Surrogate-model predictions

formula; symmetry; case; functional; remark; result
orthorhombic Si2N2O; -; Sb_Si-Sr_Si complex; estimated HSE06; shallow levels aren't counted; transition level above valence band (-1/-3) 5.08 eV
beta-Si3N4; -; tin substituting for silicon paired with a titanium atom occupying a silicon site; ML-HSE06; -; binding energy (attraction positive) for Sn_Si(0) + Ti_Si(-1) → Sn_Si–Ti_Si(-1) 0.01 eV
anatase TiO2; -; interstitial N atom and one N atom in place of a host O atom on neighbouring sites; estimated HSE06; -; fixed-charge binding energy (q = +8) -0.72 eV
hexagonal La2O3; -; diffusing Br interstitials [-1]; ML-estimated HSE06; -; diffusion barrier 0.93 eV
ZrSiO4; I41/amd; Cl interstitial in the first coordination shell of the Cu_i defect; ML-predicted HSE06; -; pair binding energy (Cl_i(0) + Cu_i(+1) → Cl_i–Cu_i(+1)) 0.59 eV
wurtzite ZnO; -; interstitial Co atoms carrying total charge +1; ML-r2SCAN; -; diffusion barrier 0.75 eV
C; Fd-3m; complex of Al replacing a C atom and Zn at a C site; surrogate HSE06; -; reaction energy gain for Al_C(0) + Zn_C(+1) → Al_C–Zn_C(+1) 3.8 eV
ferroelectric orthorhombic HfO2; -; interstitial Cu next to interstitial Ni; surrogate HSE06; -; association energy for Cu_i(+2) + Ni_i(+4) → Cu_i–Ni_i(+6) -1.19 eV
α-Al2O3; R-3c; O_Al-Y_Al pair; ML-estimated HSE06; shallow levels aren't counted; -5/-6 ionization level above the VBM 7.79 eV
In2O3; Ia-3; Ni on interstitial sites in the +3 charge state, bixbyite; ML-estimated r2SCAN; -; activation energy for migration 1.13 eV
In0.5Ga0.5As, with In and Ga in alternate (001) planes (the real alloy is mostly random); -; one N atom in place of a host As atom and Li substituting for In side by side; estimated HSE06; -; binding energy (attraction positive) for Li_In(-1) + N_As(0) → Li_In–N_As(-1) 0.35 eV
zircon-type HfSiO4; -; substitutional Be on the Si sublattice next to interstitial Be; estimated HSE06; -; E_B (neutral) 10.09 eV
LiTaO3; -; S interstitial in the -2 charge state, rhombohedral; ML-predicted HSE06; -; long-range migration barrier 1.17 eV
bixbyite Sc2O3; -; Li_Sc-O_i pair; ML-HSE06; -; binding energy for Li_Sc(-2) + O_i(0) → Li_Sc–O_i(-2) 0.53 eV
α-quartz SiO2; -; nearest-neighbour pair of F at a site normally held by O and Na at an interstitial site; estimated HSE06; -; binding energy (positive if they attract) (F_O(-1) + Na_i(-1) → F_O–Na_i(-2)) 0.1 eV
wurtzite BeO; -; Li on Be's site next to interstitial Na; ML-predicted HSE06; shallow levels aren't counted; ε(0/-2) − E_V 9.02 eV
monoclinic ZrO2; -; nearest-neighbor pair of interstitial Fe and Cu substituting for Zr; ML-predicted HSE06; -; fixed-charge binding energy (q = -1) 1.86 eV
Hf0.5Zr0.5O2 in hafnia's polar orthorhombic form, with Hf and Zr in alternate (001) planes; -; nearest-neighbour pair of the Si_Hf substitutional defect and interstitial O; ML-predicted HSE06; -; binding energy, neutral complex from neutral partners 0.92 eV
4H-SiC; P63mc; As on C's site next to interstitial O; estimated HSE06; shallow levels aren't counted; transition level below conduction band (+1/-1) 1.18 eV
SiGe, ordered as zinc blende (the real alloy is random); -; P replacing a Si atom next to an extra, interstitial N atom; ML-estimated HSE06; -; stabilization energy of the pair in P_Si(+1) + N_i(-1) → P_Si–N_i(0) 0.71 eV
zinc-blende GaAs; -; complex of substitutional Mn on the Ga site and Se occupying one As site at nearest-neighbour separation; ML-estimated HSE06; -; binding energy with the Fermi level at the valence band's top 0.21 eV
diamond-cubic Ge; -; nearest-neighbor pair of zinc at a germanium site and a zinc atom occupying a germanium site; surrogate HSE06; -; stabilization energy of the pair in Zn_Ge(-2) + Zn_Ge(-2) + 3 h⁺ → Zn_Ge–Zn_Ge(-1) -0.11 eV
Si; Fd-3m; I migration by the vacancy mechanism, diamond-cubic, on Si's site, paired with a vacancy of Si, charge +2; ML-HSE06; -; migration barrier 2.01 eV
zinc-blende InP; -; interstitial N beside Mg in place of one In atom; surrogate HSE06; -; binding energy (Fermi level at mid-gap) 0.74 eV
rutile SnO2; -; Ba_Sn-C_Sn complex; estimated HSE06; -; binding energy of the pair in charge state +2 1.83 eV
quartz-type GeO2; -; nearest-neighbour configuration of the Ca-on-Ge substitution and F at an interstitial site; ML-HSE06; -; binding energy, neutral complex from neutral partners 1.59 eV
2H-AlN; -; complex of a Si atom occupying an Al site and Sr in place of one Al atom; surrogate HSE06; -; binding energy of the pair in charge state +1 0.42 eV
rhombohedral LaAlO3; R-3c; complex of a Cu_La substitution and a V_La vacancy; ML-HSE06; shallow levels aren't counted; transition level above valence band (+1/0) 0.29 eV
InGaZnO4; P2/m; selenium atom occupying an oxygen site paired with a silicon atom occupying an oxygen site, an ordered alloy; ML-estimated HSE06; -; binding energy of the neutral pair 0.71 eV
cuprite Cu2O; -; As_Cu-V_Cu complex; ML-HSE06; -; pair binding energy at total charge -1 0.2 eV
bulk hexagonal BN; -; W_B-Be_i complex; surrogate HSE06; shallow levels aren't counted; +1/0 thermodynamic level below the CBM 1.21 eV
wurtzite GaN; -; interstitial Ga next to interstitial H; ML-predicted HSE06; -; binding energy (positive if they attract) (Ga_i(+1) + H_i(+1) → Ga_i–H_i(+2)) 1.2 eV